Surrogate-model predictions for known or invented materials

Au21Sn8Cu3La7Ac (Immm) by ML-r²SCAN => interband ε2 (1.25 eV) 30.5
Mo6RhY2 (P-3m1) by ML-r²SCAN => interband ε2 (1.25 eV) 45.9
LiYAs (I41md) by ML-r²SCAN => interband ε2 (1.25 eV) 9.8
Zn5Cu5Ca2 (Pmmm) by ML-r²SCAN => interband ε2 (1.25 eV) 16.1
Pd2Rh5Mn (I4/mmm) by ML-r²SCAN => interband ε2 (1.25 eV) 58.7
Ca2Hf4CN (P-3m1) by ML-r²SCAN => interband ε2 (1.25 eV) 18.7
RuTaHf2 (Imm2) by ML-r²SCAN => interband ε2 (1.25 eV) 28.1
Mg14HfZn (P-6m2) by ML-r²SCAN => interband ε2 (1.25 eV) 50.6